formula & symmetry & system & method & remark & result \\
\hline
a-HfO$_{2}$ covered by crystalline Nb$_{3}$HfC$_{4}$ & - & - & ML-r²SCAN & a learned potential made the glass; this method failed a lab check & metal gate effective work function 4.11 eV \\
Sb$_{2}$S$_{6}$O$_{21}$ & P-1 & N on the O site & ML-r2SCAN+rVV10 with HSE06 band edges & further charges may be stable & donor level (0/+) above E$_{v}$ 0.65 eV \\
HfTiAlPd4Au2 & P-6m2 & - & ML-r²SCAN & - & elastic shear modulus 54 GPa \\
Mg$_{4}$SiS$_{6}$ & Cc & (010) surface plane & ML-RPBE & - & hydrogen adsorption energy calculated with the RPBE functional 1.06 eV \\
TaS2 on 3C-SiC(110) & - & - & ML-r2SCAN with HSE06 band edges & this method failed a lab check & n-type SBH 0.14 eV \\
4H-SiC–a-Si$_{0.9}$Al$_{0.1}$O$_{0.43}$N$_{1.01}$ interface & - & - & ML-r2SCAN with hybrid band edges & a learned potential made the glass; this method failed a lab check & electron tunneling barrier 1.76 eV \\
silver barium oxide Ag$_{2}$BaO$_{4}$ & Pbam & (010) surface plane & ML-r²SCAN & - & ionisation energy 5.31 eV \\
B13H6F5Te & P-1 & - & ML-r2SCAN+rVV10 & - & conduction-band effective mass 2.55 m₀ \\
LiFe$_{2}$Rh$_{3}$S$_{2}$O$_{6}$ & R-3m & - & ML-HSE & - & predicted band gap 1.77 eV \\
W & Pm-3n & dilute Ag solute & ML-r²SCAN & - & solution enthalpy referenced to the pure solute element 2.36 eV \\
MoO(SbO$_{4}$) & Pnma & - & ML-HSE & - & predicted band gap 2.15 eV \\
Ir-doped Al at 800 K & - & - & ML-r²SCAN & - & grain-boundary segregation free energy ΔG$_{seg}$ -0.62 eV \\
Li$_{2}$NiMn$_{2}$AlO$_{8}$ & Pm & - & ML-r2SCAN+U & - & conduction-band effective mass 1.96 m₀ \\
Ra5Sb2O2 & C2/m & - & ML-HSE & - & predicted band gap 1.47 eV \\
melt-quenched amorphous Ba$_{0.54}$Al$_{0.32}$Mg$_{0.14}$O$_{0.92}$N$_{0.16}$ & - & - & ML-r2SCAN+rVV10 & a learned potential made the glass & Young's modulus of elasticity 60 GPa \\
lead indium oxide PbIn$_{15}$O$_{24}$ & P1 & - & ML-r²SCAN & - & bulk modulus B 163 GPa \\
Ti$_{2}$Al$_{4}$Mo$_{11}$PN$_{20}$ & P-62m & - & ML-r²SCAN & - & formation energy from the elements -0.96 eV per atom \\
VAs$_{2}$O$_{7}$ & P2$_{1}$ & - & ML-r2SCAN+U and HSE06 & - & ε(0) 11.8 \\
Cr3PdSe4Br5 & P3 & - & ML-r2SCAN+rVV10 & - & conduction-band effective mass 1.88 m₀ \\
melt-quenched amorphous TiO$_{2}$–HfO$_{2}$–Ta$_{2}$O$_{5}$ (88.8 mol% TiO$_{2}$, 9.2 mol% HfO$_{2}$, 2 mol% Ta$_{2}$O$_{5}$) & - & - & ML-r²SCAN & a learned potential made the glass & static relative permittivity 30.1 \\
aluminum carbide Al$_{2}$C$_{3}$ & Pnnm & C vacancy defect, growth conditions giving the lowest defect formation energy & ML-r2SCAN with HSE06 band edges & further charges may be stable & defect formation enthalpy with the Fermi energy at midgap 1.86 eV \\
Li2AcInSe4 & I-42m & at 300 K & ML-r²SCAN & - & monoisotopic lattice thermal conductivity 2.13 W/m-K \\
W(110) on a ZrSi$_{2}$(001) substrate & - & - & ML-r2SCAN+rVV10 & this method failed a lab check & ideal work of separation (W$_{sep}$) 4.25 J/m2 \\
potassium calcium manganese chloride KCaMnCl$_{5}$ & C2/c & - & ML-HSE & - & predicted band gap 5.83 eV \\